1. Pb7CaTi12O32 (Cm): ML-HSE06+D3 estimated fundamental gap including spin–orbit effects 3.2 eV
2. Ho2ZrBeNi6B5 (C2/m, No. 12): ML-r2SCAN elastic stiffness constant C66 112 GPa
3. AlMnBa4 (P4/mmm, No. 123): ML-r2SCAN longitudinal sound velocity vL 2.7 km/s
4. Cs6NiF12 (R-3): ML-r2SCAN largest site-resolved magnetic moment 0.9 μB